{"formula": "cesium lithium actinium antimonide CsLi2AcSb2", "sg": "P-3m1, no. 164", "xc": "ML-r²SCAN+rVV10", "effective mass of holes [mₑ]": 0.49}
{"formula": "half-Heusler YPtSb (110)/trigonal Ge2As2Te5 (0001) heterojunction", "xc": "ML-r²SCAN+rVV10 with HSE06 band edges", "ΔE_v (YPtSb relative to Ge2As2Te5) [eV]": 0.61}
{"formula": "intermetallic Ba5Cu4Ru", "sg": "P4/mmm, no. 123", "xc": "ML-r2SCAN meta-GGA", "modulus of rigidity [GPa]": 13.8}
{"formula": "gallium hafnium oxide GaHf2O4", "sg": "R-3m, no. 166", "case": "neutral oxygen vacancy, oxygen chemical potential at its upper limit", "xc": "ML-r2SCAN meta-GGA", "ΔE_f [eV]": 5.81}
{"formula": "BaSr3Nb3VO14", "sg": "R3", "xc": "an ML model of an optimally tuned hybrid with spin-orbit coupling", "predicted band gap [eV]": 4.49}
{"formula": "melt-quenched amorphous Al–Ge–Te–Se (12 at.% Al, 8 at.% Ge, 20 at.% Te and 60 at.% Se)", "xc": "ML-r²SCAN+rVV10", "remark": "a learned potential made the glass", "mass density [g/cm^3]": 4.50}
{"formula": "sodium cerium uranium sulfide Na2CeUS4", "sg": "P-1, no. 2", "xc": "ML-r²SCAN+rVV10", "effective mass of holes [mₑ]": 4.7}
{"formula": "tantalum cobalt boride TaCo2B4", "sg": "Immm, no. 71", "case": "B–Co exchange defect, charge: 0", "xc": "ML-r2SCAN meta-GGA", "swap energy ΔE_swap for two nearby atoms [eV]": 4.39}
{"formula": "CdGaAsSe", "sg": "P31c, no. 159", "xc": "ML-r2SCAN meta-GGA", "optical dielectric constant calculated with r2SCAN": 9.3}
{"formula": "Sb6O13", "sg": "Cm, no. 8", "xc": "ML-GW (G₀W₀@r²SCAN)", "predicted band gap [eV]": 3.89}
{"formula": "intermetallic BaHfBi2", "sg": "R-3m, no. 166", "xc": "ML-r²SCAN+rVV10", "bulk elastic modulus [GPa]": 50.2}
{"formula": "Li2MgSi", "sg": "P-43m", "case": "In on Si's site", "xc": "ML-r²SCAN with HSE06 band edges", "remark": "further charges may be stable", "ε(-1/0) − E_v [eV]": 0.04}
{"formula": "melt-quenched amorphous P–Se–S (12 at.% P, 54 at.% Se and 34 at.% S)", "xc": "ML-r²SCAN+rVV10", "remark": "a learned potential made the glass", "formation energy [eV atom⁻¹]": 0.05}
{"formula": "SiGe (71.875% Ge)/SiSn (3.125% Sn) heterojunction on a (110) Si substrate", "xc": "ML-HSE06+SOC", "remark": "this method failed a lab check", "ΔE_v (Si0.28125Ge0.71875 relative to Si0.96875Sn0.03125) [eV]": 0.64}
{"formula": "In0.125Ga0.875As0.8125Sb0.1875/In0.3125Ga0.6875As0.3125Sb0.6875 heterojunction on a (001) InSb substrate", "xc": "ML-HSE06+SOC", "remark": "this method failed a lab check", "ΔE_c (In0.3125Ga0.6875As0.3125Sb0.6875 relative to In0.125Ga0.875As0.8125Sb0.1875) [eV]": 0.39}
{"formula": "LaScO3/NaSbO3 heterojunction on a (001) NdScO3 substrate", "xc": "an ML model of a dielectric-dependent hybrid+SOC", "remark": "this method failed a lab check", "ΔE_v (LaScO3 relative to NaSbO3) [eV]": 0.49}
{"formula": "CaGa3(NO2)F12", "sg": "Cmcm, no. 63", "xc": "ML-r²SCAN+rVV10", "predicted band gap [eV]": 3.91}
{"formula": "YNiBO", "sg": "P4/nmm", "xc": "ML-r2SCAN meta-GGA", "plasma frequency [eV]": 3.95}
{"formula": "Cu", "sg": "Fm-3m, no. 225", "case": "dilute Al impurity", "xc": "ML-r2SCAN meta-GGA", "solution energy E_sol (elemental solute reference) [eV]": -0.76}
{"formula": "PbHf0.25Ti0.75O3/SrSnO3 heterojunction on a (001) PbSnO3 substrate", "xc": "an ML model of a dielectric-dependent hybrid+SOC", "remark": "this method failed a lab check", "ΔE_v (PbHf0.25Ti0.75O3 relative to SrSnO3) [eV]": 1.59}
{"formula": "Tc3Ta/a-Al2O3 interface", "xc": "ML-r2SCAN meta-GGA", "remark": "a learned potential made the glass; this method failed a lab check", "metal gate effective work function [eV]": 4.11}
{"formula": "melt-quenched amorphous Y0.53Mg0.32Ge0.15Ox", "xc": "ML-r²SCAN+rVV10", "remark": "a learned potential made the glass", "mass density [g/cm^3]": 4.59}
{"formula": "melt-quenched amorphous Ga–Ge–As–Te (6 at.% Ga, 9 at.% Ge, 31 at.% As and 54 at.% Te)", "xc": "ML-r²SCAN+D3", "remark": "a learned potential made the glass", "formation energy [eV atom⁻¹]": 0.05}
{"formula": "K3LaSb2O6", "sg": "P-3m1, no. 164", "xc": "ML-r2SCAN meta-GGA", "effective mass of holes [mₑ]": 1.71}